1. Al₂CdAs₂Te (Cmc2₁): ML-r2SCAN+rVV10 and r2SCAN effective mass of the electron polaron 0.148 m0
2. AlCa₂SbO₆ (P2₁/c): ML-r²SCAN effective mass of the electron polaron 0.72 m0
3. CdCN₃H₆Cl₃ (C2/c): ML-r2SCAN+rVV10 and r2SCAN effective mass of the electron polaron 1.11 m0
4. PbTlBa₂Cs₂F₁₁ (Cc): ML-r²SCAN effective mass of the electron polaron 11.9 m0
5. ordered Cs₁.₅Rb₀.₅ThH₂S₄ (P1̄): ML-r2SCAN+rVV10 and r2SCAN effective mass of the electron polaron 3.17 m0
6. SrCaBO₃F (Cm): ML-r²SCAN effective mass of the electron polaron 1.15 m0
7. CuSmO₂ (R3̄m): ML-r²SCAN effective mass of the electron polaron 0.97 m0
8. ordered MgSi₀.₅Ge₀.₅TeO₆ (P3̄1c): ML-r²SCAN effective mass of the electron polaron 0.59 m0
9. BiYS₃ (Fdd2): ML-r2SCAN+rVV10 and r2SCAN effective mass of the electron polaron 0.66 m0
10. Tl₃CsTe₂ (Immm): ML-r²SCAN effective mass of the electron polaron 0.400 m0
11. InAsSe3 (Pnma): ML-r2SCAN+rVV10 and r2SCAN effective mass of the electron polaron 0.312 m0
12. ScBiSO2 (C2): ML-r2SCAN+rVV10 and r2SCAN effective mass of the electron polaron 0.78 m0
13. ZnSi₂O₅ (Cmcm): ML-r²SCAN effective mass of the electron polaron 0.72 m0
14. Mg₉Sb₈Te₂₀W₃ (P1̄): ML-r²SCAN effective mass of the electron polaron 0.48 m0
15. Ba5NpZnGa6O18 (Fm-3m): ML-r²SCAN effective mass of the electron polaron 5.4 m0
16. Sc₆SeO₁₂ (R3̄): ML-r²SCAN effective mass of the electron polaron 3.84 m0